# Output of a DFT surrogate for possibly hypothetical materials (not first-principles results)

When K8VMo7O24 (potassium vanadium molybdenum oxide) (R3) is calculated with ML-r²SCAN, the net moment is 0.00 μB per atom.